Surrogate-model predictions for possibly hypothetical materials:

ML-r²SCAN+rVV10 with HSE06 band edges gives the Na3AgO2(001)/gallium arsenide (111)A heterojunction, fit 3 a valence offset (film less substrate) of -1.27 eV.
ML-DFT-r2SCAN gives monoclinic Sc2Ni3Ga9 intermetallic in C2/c, No. 15 a plasma frequency of 3.07 eV.